These calculated values have been blurred a little, so none is exact.

Result for indium replacing silicon at site 2 (surrounded by 3 Co and 4 Si) in atomic plane 1 of sample 1 of an amorphous Co0.50Si0.50 contact on silicon, approximate r2SCAN (VASP, unrelaxed) level, shift of the electron barrier: 0.04 eV.
Checked the approximate DFT (r2SCAN) transition level above valence band (+2/0) for Ba substituting for Hf adjacent to Y substituting for Hf in m-hafnia (remark: the host may rearrange around Ba_Hf–Y_Hf(+2); Ba_Hf–Y_Hf(0) has rearranged away from the named sites; the host may rearrange around Ba_Hf–Y_Hf(0)) and got -0.16 eV.
The approximate DFT (r2SCAN) energy relative to the main interface site (in place of N, in the interior of GaN) for P in place of N at the interface of In0.25Ga0.75N on GaN(0001) (2.85×10¹⁴ per cm²) is 0.3 eV.
Turning to a Σ3(112) grain boundary in Mo with O in hole 1 and O in hole 2 and S for its tight atom, in a 2-fold cell, the approximate DFT (r2SCAN) segregation energy per defect amounts to -1.07 eV.
Estimated migration barrier (along [0 0 1]) for interstitial Mn diffusion in β-silicon nitride (charge state 0, unpaired electrons: 3) (approximate hybrid DFT (HSE06)): 0.36 eV.
Going by approximate DFT (r2SCAN), the upper bound on the migration barrier (in all three dimensions) for interstitial Ge diffusion in ordered ferroelectric HZO (charge state 0) should be about 2.3 eV.
Using approximate dielectric-dependent hybrid+SOC, we find that the electron barrier from the first layer into the second for PbSnO3/BaxPb1−xTiO3 (x = 0.5) grown on PbSnO3(001) (remark: this method failed a lab check: barrier for electrons) is about -0.17 eV.
In this work, the segregation energy per defect for a Σ9(221) grain boundary in Rh with F for its roomy atom at the approximate DFT (r2SCAN) level is about -2.1 eV.
The conduction offset (film less substrate) that approximate r2SCAN+rVV10 with HSE06 band edges assigns to the Fm-3m LaP (100)/Fm-3m HfO2 (111) heterojunction is -1.51 eV.
Estimated electron barrier from the lower sheet into the upper for 1L-LaOCl/1L-GeI2 (approximate r2SCAN+rVV10 with HSE06 band edges): 1.1 eV.
